# Learned estimates of DFT results for materials that may not exist (not calculations)

At the ML-DFT-r2SCAN level, La₂Ir₂Si (100) (C2/c, #15) shows an electron work function of 2.62 eV.